Estimates for ideal, clean interfaces

Calculations on P6/mmm SrAg5(0001) on P63/mmc SrIn2P2(0001) with ML-r²SCAN+rVV10 (remark: this method failed a lab check: work of separation) yield a work of separation of 1.88 J/m².